Estimates for ideal, clean interfaces

According to estimated r2SCAN+rVV10, the cubic LuS (100)/fcc Al (100) interface has a work of separation of 1.43 J/m². At the estimated r2SCAN+rVV10 level, the orthorhombic Sr<sub>2</sub>PdO<sub>3</sub> (001)/trigonal Pd<sub>3</sub>P<sub>2</sub>S<sub>8</sub> (0001) interface shows a work of separation of 0.3 J/m². According to estimated r2SCAN+rVV10, the tetragonal WB (001)/trigonal CaMg<sub>2</sub>As<sub>2</sub> (0001) interface (remark: this method failed a lab check: work of separation) has a work of separation of 1.26 J/m². At the estimated r2SCAN+rVV10 level, the bcc W (110)/orthorhombic RuAs<sub>2</sub> (010) interface (remark: this method failed a lab check: work of separation) shows a work of separation of 3.77 J/m². According to estimated r2SCAN+rVV10, I41/amd YSi2(001) on Pnma CoB(110) has a work of separation of 3.64 J/m². At the estimated r2SCAN+rVV10 level, the rhombohedral MgTiO<sub>3</sub> (0001)/trigonal Ag<sub>2</sub>BaS<sub>2</sub> (0001) interface shows a work of separation of 0.92 J/m². At the estimated r2SCAN+rVV10 level, the fcc Au (110)/cubic PbSe (110) interface (remark: this method failed a lab check: work of separation) shows a work of separation of 1.18 J/m². According to estimated r2SCAN+rVV10, R-3m CuGaO2(01-12) on Fm-3m CaSe(100) has a work of separation of 0.58 J/m². According to estimated r2SCAN+rVV10, P63/mmc Nb4AlC3(0001) on Pm-3m NbIr3(100) has a work of separation of 6.26 J/m². At the estimated r2SCAN+rVV10 level, the orthorhombic Cu<sub>3</sub>Ge (001)/cubic Fe (111) interface shows a work of separation of 3.35 J/m². At the estimated r2SCAN+rVV10 level, C2/m NbAs2(10-1) on P42/m PdS(110) (remark: this method failed a lab check: work of separation) shows a work of separation of 1.43 J/m². According to estimated r2SCAN+rVV10, the cubic YP (100)/orthorhombic Sb<sub>2</sub>S<sub>3</sub> (100) interface (remark: this method failed a lab check: work of separation) has a work of separation of 0.45 J/m².